Machine-learning estimates, not calculations

the hexagonal La(0001)/Ti2O3(11-20) interface was studied in surrogate r2SCAN+rVV10, where its work of interfacial separation equals 1.86 J/m².
Within surrogate r2SCAN+rVV10, the TiSi2(010) [Cmcm]/TiRu(100) interface is found to have a work of interfacial separation of 4.82 J/m².
Within surrogate r2SCAN+rVV10, the NbRu(110)/NiSi2(111) interface is found to have a work of interfacial separation of 3.91 J/m².
the BaNb4O6(100)/Hf2S(0001) interface was studied in surrogate r2SCAN+rVV10, where its work of interfacial separation equals 3.47 J/m².
Within surrogate r2SCAN+rVV10, the HoTe(100)/Mg3Sb2(10-11) interface (remark: this method failed a lab check: work of separation) is found to have a work of interfacial separation of 0.76 J/m².
the HfB2(10-11)/Al4C3(0001) interface was studied in surrogate r2SCAN+rVV10 (remark: this method failed a lab check: work of separation), where its work of interfacial separation equals 1.79 J/m².
Within surrogate r2SCAN+rVV10, the FeSn(0001)/HfS3(001) interface (remark: this method failed a lab check: work of separation) is found to have a work of interfacial separation of 1.33 J/m².
F-43m ZnSe(111)A on R3m InSe(0001) was studied in surrogate r2SCAN+rVV10, where its work of interfacial separation equals 0.34 J/m².
the SrMg(111)/Co2FeAl(110) interface was studied in surrogate r2SCAN+rVV10, where its work of interfacial separation equals 2.23 J/m².
Within surrogate r2SCAN+rVV10, the YNi2(111)/Au(100) interface is found to have a work of interfacial separation of 3.31 J/m².
P63/mmc Ru(0001) on Pm-3m MgAu(110) was studied in surrogate r2SCAN+rVV10, where its work of interfacial separation equals 3.04 J/m².
Within surrogate r2SCAN+rVV10, the TaS2(0001)/Ni3N(11-21) interface is found to have a work of interfacial separation of 1.65 J/m².